Formula, Space group, System, Functional, Remark, Result
amorphous Mg0.49Si0.26B0.25O1.08N0.21, -, -, ML-r²SCAN, a learned potential made the glass, static dielectric constant 7.6
triclinic NbAl2CuHg4Te8(010) surface, P-1, -, ML-r2SCAN+rVV10, -, ionization potential 4.93 eV
Pt3Ga/amorphous alumina interface, -, -, ML-r²SCAN, a learned potential made the glass; this method failed a lab check, effective work function 5.01 eV
"silver niobate/KNb0.75Sb0.25O3 heterojunction, pseudomorphic on GdScO3(001)", -, -, an ML model of a dielectric-dependent hybrid + spin-orbit coupling, this method failed a lab check, electron barrier from the first layer into the second 0.06 eV
cubic Ti4ON3, Pm-3m, -, ML-r²SCAN, -, predicted band gap 0.00 eV
B-ended niobium diboride (0001) (aluminium diboride type)/silver(001) interface, -, -, ML-r2SCAN+rVV10, this method failed a lab check, work of separation 2.41 J/m²
I-43d Sc4C3(100) on I4/mmm Ca2ZnN2(001), -, -, ML-r2SCAN+rVV10, this method failed a lab check, work of separation 1.85 J/m²
amorphous Ta54Co31P15, -, -, ML-r²SCAN, a learned potential made the glass, formation energy -0.24 eV/atom
rhombohedral Ta3CSe3(10-11) surface, R-3, -, ML-r2SCAN+rVV10, -, surface energy 1.09 J/m²
monoclinic rubidium tungstate, C2/m, "rubidium vacancy migration, ion charge: 3, path: the easiest", ML-r2SCAN on a learned potential's paths, -, migration barrier 0.48 eV
Ga5Co5B2S9O9, Pnma, (110) surface, an ML model of the study of adsorption in HSE06+D4 (starting from r2SCAN's structures), -, adsorption energy of OH by HSE06+D4 0.33 eV
monolayer TiS3 on Os(10-10), -, -, ML-r2SCAN+rVV10 with HSE06 band edges, this method failed a lab check, electron barrier 0.08 eV
CrMnPd4Ga2, P4/mmm, -, ML-r²SCAN, -, plasma frequency 4.22 eV
amorphous Sb61Se28Ga9Si2, -, -, ML-HSE, a learned potential made the glass, predicted gap without tail states 1.35 eV
monoclinic K3La2Pr2Eu4O10, P21/m, -, ML-r²SCAN, 4f levels left out, predicted band gap 0.00 eV
InPS3, R3m, -, ML-r²SCAN, -, electronic permittivity by r2SCAN 6.96